| Crystal | Symmetry | Theory | Shear modulus [GPa] |
|---|---|---|---|
| AuIr2Ge | P4/mmm | ML-r2SCAN | 62 |
| MgZnSi2P4 | Pc | ML-r²SCAN+rVV10 | 45.1 |
| tetragonal BeIn2GeAs4 | I-42m, no. 121 | ML-r²SCAN+rVV10 | 38.9 |
| La2Si2InGa | P63mc | ML-r2SCAN | 46.4 |
| monoclinic Ca(O2)3 | C2/c, no. 15 | ML-r2SCAN | 11.0 |
| trigonal KCrMo2O8 | P-3m1, no. 164 | ML-r2SCAN | 26.2 |
| orthorhombic CePd5Ge3 | Pnma, no. 62 | ML-r2SCAN | 39.5 |
| monoclinic Ag2Mn3GaO8 | C2/c, no. 15 | ML-r²SCAN+rVV10 | 38.5 |
| rhombohedral InBe3Sb2 | R-3m, no. 166 | ML-r²SCAN+rVV10 | 20.5 |
| tetragonal Li2CdGeTe4 | I-42m, no. 121 | ML-r²SCAN+rVV10 | 11.8 |
| orthorhombic Li10NbCr3N11 | Cmc2_1, no. 36 | ML-r2SCAN | 55 |
| Mg24Sc2Te21As2S9 | F-43m | ML-r2SCAN | 12.5 |
| Cd2InPbAs4 | I-42m | ML-r2SCAN | 13.3 |
| monoclinic C2H4Rb2N2O5 | P2_1/c, no. 14 | ML-r²SCAN+rVV10 | 10.0 |
| MgCd2Sn6 | I4122 | ML-r²SCAN+rVV10 | 12.0 |
| orthorhombic CaMgS2 | Pmmn, no. 59 | ML-r²SCAN+rVV10 | 47.3 |
| rhombohedral PbSnGe2Te4 | R3m, no. 160 | ML-r2SCAN | 21.3 |
| triclinic TlV2Si4P4O21 | P-1, no. 2 | ML-r²SCAN+U | 40.3 |
| LaCo2Zn9 | R32 | ML-r2SCAN | 43.1 |
| tetragonal Al5Ga5Fe3Si2 | P4_2/mmc, no. 131 | ML-r2SCAN | 73 |
| tetragonal SbIn2Se4 | P4/nnc, no. 126 | ML-r²SCAN+rVV10 | 15.1 |
| monoclinic Cs2GaAlSn4 | P2_1, no. 4 | ML-r2SCAN | 24.3 |
| hexagonal ScNb2CoB4 | P6_3/mmc, no. 194 | ML-r2SCAN | 163 |
| tetragonal Sr6TePt9Rh | I4_1/amd, no. 141 | ML-r2SCAN | 37.1 |